Formula, Theory, Remark, Result
R3m ZrCl2(0001) on F-43m InSb(110), ML-r2SCAN+rVV10 with HSE06 band edges, -, ΔE_v (ZrCl2 relative to InSb) 0.0 eV
"Pnnm OsAs2(101) on P-3m1 BaMg2Sb2(0001), fit 2", ML-r2SCAN+rVV10 with HSE06 band edges, -, ΔE_v (OsAs2 relative to BaMg2Sb2) 0.2 eV
rhombohedral RbLuSe2(0001)/trigonal SiO2(10-10) heterostructure, ML-r2SCAN+rVV10 with HSE06 band edges, -, ΔE_v (RbLuSe2 relative to SiO2) 5.5 eV
orthorhombic Nd2S3(101)/cubic Y2Ti2O7(110) heterostructure, ML-r2SCAN+rVV10 with HSE06 band edges, 4f levels left out, ΔE_v (Nd2S3 relative to Y2Ti2O7) 2.5 eV
cubic MgAl2O4(100)/tetragonal CdSnAs2(100) heterostructure, ML-r2SCAN+rVV10 with HSE06 band edges, -, ΔE_v (MgAl2O4 relative to CdSnAs2) -3.9 eV
hexagonal NaO(0001)/cubic SrZrO3(100) heterostructure, ML-r2SCAN+rVV10 with HSE06 band edges, -, ΔE_v (NaO relative to SrZrO3) 0.2 eV
Fm-3m ThO2(111) on R-3m Bi2Se3(0001), ML-r2SCAN+rVV10 with HSE06 band edges, -, ΔE_v (ThO2 relative to Bi2Se3) -1.0 eV
orthorhombic YF3(010)/cubic K3AuO(110) heterostructure, ML-r2SCAN+rVV10 with HSE06 band edges, -, ΔE_v (YF3 relative to K3AuO) -6.8 eV
orthorhombic LaYO3(100)/tetragonal SmSF(001) heterostructure, ML-r2SCAN+rVV10 with HSE06 band edges, 4f levels left out, ΔE_v (LaYO3 relative to SmSF) -1.1 eV
monoclinic Ca3WO6(10-1)/rhombohedral NaHF2(01-12) heterostructure, ML-r2SCAN+rVV10 with HSE06 band edges, -, ΔE_v (Ca3WO6 relative to NaHF2) 3.5 eV
monoclinic V2O5(001)/monoclinic As2Te3(100) heterostructure, ML-r2SCAN+rVV10 with HSE06 band edges, -, ΔE_v (V2O5 relative to As2Te3) -2.5 eV
orthorhombic Sr2PdO3(001)/cubic BaTiO3(110) heterostructure, ML-r2SCAN+rVV10 with HSE06 band edges, -, ΔE_v (Sr2PdO3 relative to BaTiO3) 1.9 eV
Pnma Cs2S(100) on Fm-3m MgSe(100), ML-r2SCAN+rVV10 with HSE06 band edges, -, ΔE_v (Cs2S relative to MgSe) 1.9 eV
monoclinic SrNb2O6(011)/cubic Si(111) heterostructure, ML-r2SCAN+rVV10 with HSE06 band edges, -, ΔE_v (SrNb2O6 relative to Si) -3.4 eV
hexagonal SrAs(10-10)/rhombohedral Al2O3(01-12) heterostructure, ML-r2SCAN+rVV10 with HSE06 band edges, -, ΔE_v (SrAs relative to Al2O3) 4.3 eV
tetragonal NbO2(101)/orthorhombic GeS(100) heterostructure, ML-r2SCAN+rVV10 with HSE06 band edges, -, ΔE_v (NbO2 relative to GeS) -0.1 eV
"tetragonal ZrSiO4(100)/HfO2(001) [Pbca] heterostructure, fit 2", ML-r2SCAN+rVV10 with HSE06 band edges, -, ΔE_v (ZrSiO4 relative to HfO2) -0.2 eV
cubic CdTe(111)B/rhombohedral RbTmS2(10-14) heterostructure, ML-r2SCAN+rVV10 with HSE06 band edges, 4f levels left out, ΔE_v (CdTe relative to RbTmS2) 1.0 eV
orthorhombic Si2N2O(110)/orthorhombic SrGd2O4(001) heterostructure, ML-r2SCAN+rVV10 with HSE06 band edges, 4f levels left out, ΔE_v (Si2N2O relative to SrGd2O4) 0.3 eV
P63mc MgTe(11-20) on P63/mmc BN(0001), ML-r2SCAN+rVV10 with HSE06 band edges, -, ΔE_v (MgTe relative to BN) 0.9 eV
F-43m LiZnN(110) on P63/mmc WSe2(0001), ML-r2SCAN+rVV10 with HSE06 band edges, -, ΔE_v (LiZnN relative to WSe2) 0.6 eV
P63/mmc BN(0001) on Pm-3m PbHfO3(100), ML-r2SCAN+rVV10 with HSE06 band edges, -, ΔE_v (BN relative to PbHfO3) -0.7 eV
cubic SrF2(110)/orthorhombic DyCl3(001) heterostructure, ML-r2SCAN+rVV10 with HSE06 band edges, 4f levels left out, ΔE_v (SrF2 relative to DyCl3) -0.3 eV
cubic SrF2(111)/monoclinic Cu2GeSe3(010) heterostructure, ML-r2SCAN+rVV10 with HSE06 band edges, -, ΔE_v (SrF2 relative to Cu2GeSe3) -5.2 eV